Estimates from a network trained on simulations (not calculations).

According to ML-r2SCAN with spin–orbit coupling, ordered Cs₁.₅Rb₁.₅Au₂Br₀.₅Cl₀.₅ [P4/mmm, No. 123] has a spin splitting ΔEVB of 0.00 meV.
According to ML-DFT-r2SCAN, HfCo₅Pt [Cmcm, No. 63] has a dielectric loss factor ε″ at 633 nm wavelength of 25.6.